Neural-network predictions for real and hypothetical materials (not simulated directly).

According to ML-DFT-HSE06, Sr2SnAs2 (P21/c) has an estimated energy gap of 0.85 eV.
According to ML-DFT-HSE06, NaOCN (Pnma) has an estimated energy gap of 6.40 eV.
According to ML-DFT-HSE06, monoclinic Co2Fe2C3SeO12 (Cm) has an estimated energy gap of 2.94 eV.
At the ML-DFT-HSE06 level, monoclinic SrP11H19SNO14 (P21/c) shows an estimated energy gap of 5.03 eV.
At the ML-DFT-HSE06 level, orthorhombic Cd2BeSc3Y3Ba6Se18 (Cmc21) shows an estimated energy gap of 2.16 eV.
At the ML-DFT-HSE06 level, FrLaF4 (Pnma) shows an estimated energy gap of 8.55 eV.
At the ML-DFT-HSE06 level, rhombohedral Co2Rb3I8 (R-3m) shows an estimated energy gap of 0.00 eV.
At the ML-DFT-HSE06 level, Ba2Al4Ge3Si (P31m) shows an estimated energy gap of 0.00 eV.
According to ML-evGW0, monoclinic CdAg2SiTe3S (Cm) has an estimated energy gap of 1.43 eV.
According to ML-DFT-HSE06, rhombohedral Li2O2 (R3m) has an estimated energy gap of 4.33 eV.
According to ML-DFT-HSE06, Mg6Bi3Ge (R3) has an estimated energy gap of 0.00 eV.
At the ML-DFT-HSE06 level, CoInIO6 (P-31c) shows an estimated energy gap of 2.55 eV.
At the ML-GW (G0W0 from r2SCAN) level, triclinic CsS3Br2 (P-1) shows an estimated energy gap of 3.56 eV.
At the ML-DFT-HSE06 level, cubic SnCuPdRh (F-43m) shows an estimated energy gap of 0.00 eV.
According to ML-HSEsol, triclinic Ni7LiSe16 (P-1) has an estimated energy gap of 0.00 eV.
At the ML-DFT-HSE06 level, monoclinic Bi3InO6 (Pc) shows an estimated energy gap of 3.42 eV.
At the ML-DFT-HSE06 level, trigonal W18CdS35 (P3m1) shows an estimated energy gap of 1.19 eV.
According to ML-DD-r2SCANH with spin-orbit coupling, orthorhombic Sn2CaSe3 (Immm) has an estimated energy gap of 0.69 eV.
At the ML-DFT-HSE06 level, C7H6CoN4 (C2/c) shows an estimated energy gap of 3.86 eV.
According to ML-DFT-HSE06, AlGeO3 (Cm) has an estimated energy gap of 4.91 eV.
At the ML-DFT-HSE06 level, triclinic Nd4PN2Te2 (P-1) (remark: 4f levels left out) shows an estimated energy gap of 0.84 eV.
At the ML-DFT-HSE06 level, orthorhombic AlTmGe (Cmcm) (remark: 4f levels left out) shows an estimated energy gap of 0.00 eV.
According to ML-DFT-HSE06, tetragonal CuNdAsF (P4/nmm) (remark: 4f levels left out) has an estimated energy gap of 0.30 eV.
According to ML-HSE06 with spin-orbit coupling, NaBiTeSe (R3m) has an estimated energy gap of 1.14 eV.